Calculated results with some random noise added

We ran approximate HSE on a Ca–F defect pair (Ca_Hf–F_O) in monoclinic hafnium dioxide (remark: the host may rearrange around Ca_Hf–F_O(+1); the host may rearrange around Ca_Hf(0)) and found that its binding energy of the complex (Fermi level at the host's own trapped hole's level, energy cost of separating the pair) is 0.47 eV.
When Be on Si's site next to Ga on Si's site in 4H-SiC (P63mc) is calculated with approximate HSE, the binding energy of the complex (Be_Si⁻¹ + Ga_Si⁻¹ → (Be_Si–Ga_Si)⁻², energy cost of separating the pair) is -0.2 eV.